Machine-learning estimates, not calculations

- AgMg(110)–RuB2(110) interface: estimated r2SCAN+rVV10 (remark: this method has passed no lab check, and failed one on pairs that react) ideal work of separation 2.75 J m⁻²
- Pnma MgB4(101)/Immm Na2PtO2(001) junction: estimated r2SCAN+rVV10 ideal work of separation 1.68 J m⁻²
- Fm-3m PbSe(100)/Imma BaPbO3(001) junction: estimated r2SCAN+rVV10 ideal work of separation 0.96 J m⁻²
- Co(0001)–Si-ended RuSi(111) interface: estimated r2SCAN+rVV10 (remark: this method has passed no lab check, and failed one on pairs that react) ideal work of separation 3.77 J m⁻²
- Fm-3m Li2O(111)/R-3c Cr2O3(0001) junction: estimated r2SCAN+rVV10 ideal work of separation 1.79 J m⁻²
- Cmcm NbB(111) on Pmn21 TaIrTe4(001): estimated r2SCAN+rVV10 ideal work of separation 1.21 J m⁻²
- P4/nmm InBi(001) on Pm-3m MgPd(110): estimated r2SCAN+rVV10 ideal work of separation 1.04 J m⁻²
- P63/mmc Co(10-10)/Pm-3m CsAu(110) junction: estimated r2SCAN+rVV10 (remark: this method failed a lab check: work of separation) ideal work of separation 1.23 J m⁻²
- Pm-3n Nb3Au(110) on Pm-3n Nb3Te(100): estimated r2SCAN+rVV10 ideal work of separation 4.66 J m⁻²
- P-6m2 WC(10-10)/F-43m CuBr(110) junction: estimated r2SCAN+rVV10 (remark: this method failed a lab check: work of separation) ideal work of separation 1.25 J m⁻²
- Pm-3m YAg(110)/P6/mmm AlB2(0001) junction: estimated r2SCAN+rVV10 ideal work of separation 3.08 J m⁻²
- Pnma Co2Si(100)/Pm-3m YbPd(110) junction: estimated r2SCAN+rVV10 ideal work of separation 2.79 J m⁻²
- Fm-3m CoSi2(110)/P63/mmc LiO(10-10) junction: estimated r2SCAN+rVV10 (remark: this method failed a lab check: work of separation) ideal work of separation 0.76 J m⁻²
- Sc(0001)–TiB(210) interface: estimated r2SCAN+rVV10 (remark: this method has passed no lab check, and failed one on pairs that react) ideal work of separation 3.29 J m⁻²
- I4/mcm Ir3Si(110)/Fm-3m Cu(111) junction: estimated r2SCAN+rVV10 ideal work of separation 4.12 J m⁻²
- Fm-3m Ag(111)/I-42d CuGaSe2(101) junction: estimated r2SCAN+rVV10 (remark: this method failed a lab check: work of separation) ideal work of separation 1.03 J m⁻²
- Pnnm Pd2B(010)/Pnma YScO3(001) junction: estimated r2SCAN+rVV10 (remark: this method failed a lab check: work of separation) ideal work of separation 1.5 J m⁻²
- Fd-3m LaRh2(111)/P63/mmc LiO(0001) junction: estimated r2SCAN+rVV10 (remark: this method failed a lab check: work of separation) ideal work of separation 4.17 J m⁻²
- Pm-3m RuAl(100) on Cmc21 BaMgF4(010): estimated r2SCAN+rVV10 (remark: this method failed a lab check: work of separation) ideal work of separation 0.67 J m⁻²
- Im-3m Mo(110)/P42/mnm MgF2(101) junction: estimated r2SCAN+rVV10 (remark: this method failed a lab check: work of separation) ideal work of separation 0.81 J m⁻²
- Fd-3m MgRh2O4(100)/F-43m InAs(100) junction: estimated r2SCAN+rVV10 ideal work of separation 2.92 J m⁻²
- P63/mmc Sm(0001) on I-42d ZnSnSb2(101): estimated r2SCAN+rVV10 (remark: this method failed a lab check: work of separation) ideal work of separation 1.95 J m⁻²
- Fd-3m MgCu2(110)/Pm-3m CoAl(110) junction: estimated r2SCAN+rVV10 ideal work of separation 3.34 J m⁻²
- I4/m Nb5Se4(110) on Im-3m Ta(110): estimated r2SCAN+rVV10 ideal work of separation 2.86 J m⁻²
- R3m NiS(11-20) on Fm-3m Pb(100): estimated r2SCAN+rVV10 ideal work of separation 1.03 J m⁻²
- Pnma P2O5(100)/R-3 BaSnF6(01-12) junction: estimated r2SCAN+rVV10 ideal work of separation 0.54 J m⁻²
- Fm-3m Rb2O(110) on F-43m GaP(110): estimated r2SCAN+rVV10 ideal work of separation 0.58 J m⁻²
- Fm-3m CeO2(110)/P4/nmm BiOI(001) junction: estimated r2SCAN+rVV10 ideal work of separation 0.32 J m⁻²
- C2/m Nb2Se(001)/Fm-3m Co2MnSi(111) junction: estimated r2SCAN+rVV10 ideal work of separation 2.59 J m⁻²
- Al(001) on ZrO2(−111) (baddeleyite structure): estimated r2SCAN+rVV10 (remark: this method failed a lab check: a work of adhesion's change between two substrates) ideal work of separation 1.26 J m⁻²
- Cu(001)–YSi(010) interface: estimated r2SCAN+rVV10 (remark: this method has passed no lab check, and failed one on pairs that react) ideal work of separation 2.25 J m⁻²
- P42/mnm SnO2(100)/F-43m BeTe(110) junction: estimated r2SCAN+rVV10 ideal work of separation 1.06 J m⁻²